Rough figures, taken from calculations and perturbed at random

| Formula | Space group | Case | Method | Remark | Result |
|---|---|---|---|---|---|
| 4H-silicon carbide | P63mc, hexagonal | Al-O pair (Al_Si–O_C) | approximate HSE06 | - | E_c − ε(0/−1) 0.16 eV |
| Si (silicon) | - | Au-P pair (Au_Si–P_Si) | approximate HSE06 | at or just beyond a band edge in HSE06 | E_c − ε(+2/+1) 1.31 eV |
| MgO (magnesium oxide) | - | Ti-H pair (Ti_Mg–H_i) | approximate HSE06 | - | E_c − ε(0/−1) 1.37 eV |
| zircon-type hafnium silicate | - | P-Ti pair (P_Si–Ti_Hf) | approximate HSE06 | - | E_c − ε(−1/−2) 1.1 eV |
| ZnO (zinc oxide) | - | Ag-Na pair (Ag_Zn–Na_Zn) | approximate HSE06 | - | E_c − ε(−1/−2) 0.06 eV |
| InGaZnO4 (IGZO) | P2/m, monoclinic | Li-Mg pair (Li_Zn–Mg_Zn), an ordered alloy | approximate HSE06 | - | E_c − ε(+1/0) 3.08 eV |
| 2H-tungsten disulfide | P63/mmc, hexagonal | interstitial H atom (H_i) | approximate HSE06 | - | E_c − ε(0/−1) 0.31 eV |
| GaN (gallium nitride) | - | Al-vacancy pair (Al_Ga–V_N) | approximate HSE06 | - | E_c − ε(+1/0) -0.03 eV |
| m-hafnium oxide | - | Mg-Si pair (Mg_Hf–Si_Hf) | approximate HSE06 | the host may rearrange around Mg_Hf–Si_Hf(+1); a lower state of Mg_Hf–Si_Hf(+1) may be missing; the host may rearrange around Mg_Hf–Si_Hf(0) | E_c − ε(+1/0) 5.35 eV |
| 2H-molybdenum disulfide | - | vacancy-H pair (V_Mo–H_i) | approximate HSE06 | v_Mo–H_i(-3) may not be converged | E_c − ε(−2/−3) -0.21 eV |
| cubic diamond (carbon) | - | As-S pair (As_C–S_C) | approximate HSE06 | As_C–S_C(+1) has rearranged away from the named sites; the host may rearrange around As_C–S_C(+1); As_C–S_C(0) has rearranged away from the named sites; the host may rearrange around As_C–S_C(0) | E_c − ε(+1/0) 2.74 eV |